Mn6V9Cd7NiO29 (R-3); ML-r2SCAN+U; formation energy -2.06 eV atom⁻¹
Ba14Ti7Cu2Ru9O47 (R3m); ML-r²SCAN; formation energy -2.55 eV atom⁻¹
Hf3Mn9AsC3N4 (P-3m1); ML-r²SCAN; formation energy -0.62 eV atom⁻¹
Ac3ScSi4Bi16 (P-3m1); ML-r2SCAN+rVV10; formation energy -0.28 eV atom⁻¹
NaTlTe2 (P63/mmc); ML-r²SCAN; formation energy -0.53 eV atom⁻¹
Y2NiAg (Pnma); ML-r²SCAN; formation energy -0.30 eV atom⁻¹
CeHo3Mg4Hg6Te2S14 (P-1); ML-r²SCAN; formation energy -1.27 eV atom⁻¹
Sc5Se6S2 (P21); ML-r²SCAN; formation energy -1.90 eV atom⁻¹
Na2MnO2 (Immm); ML-r²SCAN; formation energy -1.65 eV atom⁻¹
HgCd2S3 (Imm2); ML-r2SCAN+rVV10; formation energy -0.60 eV atom⁻¹
Sr2RhCo3In4 (P-4m2); ML-r²SCAN; formation energy -0.17 eV atom⁻¹
K9ScMo6O24 (R-3); ML-r²SCAN; formation energy -2.38 eV atom⁻¹